Learned estimates of DFT results for possibly hypothetical materials (not calculations).

According to ML-r2SCAN+rVV10 with HSE06 band edges, Im-3m Mo(100) on P21/m Zn3Mo2O9(001) (remark: this method failed a lab check) has an electron Schottky barrier of 1.15 eV.
According to ML-r2SCAN+rVV10 with HSE06 band edges, P4/mmm CoPt(001) on R-3m SrCN2(01-12) (remark: this method failed a lab check) has an electron Schottky barrier of 1.73 eV.
At the ML-r2SCAN+rVV10 with HSE06 band edges level, Cmcm Hf3AlN(021) on C2/c Ta2O5(110) (remark: this method failed a lab check) shows an electron Schottky barrier of 0.40 eV.
At the ML-r2SCAN+rVV10 with HSE06 band edges level, As2Se3(010) (P21/c) covered by Zr2Ni(101) (I4/mcm) (remark: this method failed a lab check) shows an electron Schottky barrier of 1.18 eV.
According to ML-r2SCAN+rVV10 with HSE06 band edges, P6/mmm YSi2(10-10) on I41/a SrMoO4(001) (remark: this method failed a lab check) has an electron Schottky barrier of 0.73 eV.
At the ML-r2SCAN+rVV10 with HSE06 band edges level, MgF2(110) (P42/mnm) covered by LaSb(100) (Fm-3m) (remark: this method failed a lab check) shows an electron Schottky barrier of 2.20 eV.
According to ML-r2SCAN+rVV10 with HSE06 band edges, Fd-3m MgCu2(110) on P63mc PbI2(0001) [4H polytype] (remark: this method failed a lab check) has an electron Schottky barrier of -0.38 eV.
According to ML-r2SCAN+rVV10 with HSE06 band edges, La4Ti3O12(0001) (R-3) covered by Ta2Ni(110) (I4/mcm) (remark: this method failed a lab check) has an electron Schottky barrier of 0.36 eV.
At the ML-r2SCAN+rVV10 with HSE06 band edges level, MgAl2O4(110) (Fd-3m) covered by Hf3Al3C5(0001) (P63/mmc) (remark: this method failed a lab check) shows an electron Schottky barrier of 2.64 eV.
According to ML-r2SCAN+rVV10 with HSE06 band edges, Ga2AsP(001) (P-4m2) [zincblende (100)] covered by YPt2(100) (Fd-3m) (remark: this method failed a lab check) has an electron Schottky barrier of 0.99 eV.
According to ML-r2SCAN+rVV10 with HSE06 band edges, La2Hf2O7(110) (Fd-3m) covered by HfSi2(001) (Cmcm) (remark: this method failed a lab check) has an electron Schottky barrier of 2.00 eV.
According to ML-r2SCAN+rVV10 with HSE06 band edges, I41md TaAs(103) on Fm-3m Rb2S(111) (remark: this method failed a lab check) has an electron Schottky barrier of 2.39 eV.
According to ML-r2SCAN+rVV10 with HSE06 band edges, KMgH3(100) (Pm-3m) covered by Cu(111) (Fm-3m) (remark: this method failed a lab check) has an electron Schottky barrier of 1.13 eV.
At the ML-r2SCAN+rVV10 with HSE06 band edges level, Mg2GeO4(111) (Fd-3m) covered by Ni3S2(01-12) (R32) (remark: this method failed a lab check) shows an electron Schottky barrier of 1.54 eV.
According to ML-r2SCAN+rVV10 with HSE06 band edges, Fm-3m Al(100) on Cmcm Ca3VN3(001) (remark: this method failed a lab check) has an electron Schottky barrier of 0.50 eV.
At the ML-r2SCAN+rVV10 with HSE06 band edges level, HfSiO4(110) (I41/amd) covered by V2AlC(0001) (P63/mmc) (remark: this method failed a lab check) shows an electron Schottky barrier of 2.11 eV.
According to ML-r2SCAN+rVV10 with HSE06 band edges, CaNb2O4(011) (Pbcm) covered by Cr(110) (Im-3m) (remark: this method failed a lab check) has an electron Schottky barrier of 1.63 eV.
According to ML-r2SCAN+rVV10 with HSE06 band edges, Sr4As2O(001) (I4/mmm) covered by TiN(100) (Fm-3m), lattice match 2 (remark: this method failed a lab check) has an electron Schottky barrier of 0.30 eV.
According to ML-r2SCAN+rVV10 with HSE06 band edges, BaTe2(100) (I4/mcm) covered by Hf2Si(001) (I4/mcm) (remark: this method failed a lab check) has an electron Schottky barrier of 0.78 eV.
According to ML-r2SCAN+rVV10 with HSE06 band edges, InS(010) (Pnnm) covered by Rh(111) (Fm-3m) (remark: this method failed a lab check) has an electron Schottky barrier of 0.80 eV.
According to ML-r2SCAN+rVV10 with HSE06 band edges, InPS4(100) (I-4) covered by TaSi2(10-10) (P6422) (remark: this method failed a lab check) has an electron Schottky barrier of 1.64 eV.
At the ML-r2SCAN+rVV10 with HSE06 band edges level, ZnWO4(010) (P2/c) covered by Cr3Si(110) (Pm-3n) (remark: this method failed a lab check) shows an electron Schottky barrier of 0.37 eV.
At the ML-r2SCAN+rVV10 with HSE06 band edges level, R-3m PtCoO2(0001) on Fm-3m Mg2Sn(111) (remark: this method failed a lab check) shows an electron Schottky barrier of -0.04 eV.
At the ML-r2SCAN+rVV10 with HSE06 band edges level, CaSc2O4(001) (Pnma) covered by Zr2InN(0001) (P63/mmc) (remark: this method failed a lab check) shows an electron Schottky barrier of 0.80 eV.